1. KErS₂(10-14) (R-3m)/TlP(110) (F-43m) heterojunction: ML-r²SCAN+rVV10 with HSE06 band edges (remark: 4f levels left out) band offset VBM(film) − VBM(substrate) -1.28 eV
2. CoAl₂O₄(100) (Fd-3m)/CuAlSe₂(101) (I-42d) heterojunction, coincidence cell 2: ML-r²SCAN+rVV10 with HSE06 band edges band offset VBM(film) − VBM(substrate) -1.86 eV
3. IrF₃(10-14) (R-3c)/Ga₂O₃(10-11) (R-3c) heterojunction, coincidence cell 2: ML-r²SCAN+rVV10 with HSE06 band edges band offset VBM(film) − VBM(substrate) 2.27 eV
4. Fm-3m CaTe(100) on P4/nmm NaMgAs(001): ML-r²SCAN+rVV10 with HSE06 band edges band offset VBM(film) − VBM(substrate) -0.27 eV
5. Ba₄Sb₂O(001) (I4/mmm)/Bi₂Al₄O₉(100) (Pbam) heterojunction: ML-r²SCAN+rVV10 with HSE06 band edges band offset VBM(film) − VBM(substrate) 2.99 eV
6. Fm-3m BaTe(100) on P3221 SiO2(10-10): ML-r²SCAN+rVV10 with HSE06 band edges band offset VBM(film) − VBM(substrate) 3.52 eV
7. Ca₂Ge(100) (Pnma)/ZnO(10-10) (P6₃mc) heterojunction: ML-r²SCAN+rVV10 with HSE06 band edges band offset VBM(film) − VBM(substrate) 2.78 eV
8. 4H SiC(0001)A on P4/nmm SnO(001): ML-r²SCAN+rVV10 with HSE06 band edges band offset VBM(film) − VBM(substrate) -1.42 eV
9. Si₂CN₄(100) (Aea2)/AlN(10-10) (P6₃mc) heterojunction: ML-r²SCAN+rVV10 with HSE06 band edges band offset VBM(film) − VBM(substrate) 0.09 eV
10. Pbcm CaNb2O4(100) on Fm-3m AgBr(100): ML-r²SCAN+rVV10 with HSE06 band edges band offset VBM(film) − VBM(substrate) 1.53 eV
11. YPO₄(100) (I4₁/amd)/Ba₂ZnBi₂(011) (Ibam) heterojunction, coincidence cell 2: ML-r²SCAN+rVV10 with HSE06 band edges band offset VBM(film) − VBM(substrate) -5.31 eV
12. Ar(110) (Fm-3m)/Rb₂Te(111) (Fm-3m) heterojunction: ML-r²SCAN+rVV10 with HSE06 band edges band offset VBM(film) − VBM(substrate) -7.04 eV